SrGaGe5O2N7 [P1] / ML-HSE / predicted smallest direct band-gap energy Eg,dir: 3.88 eV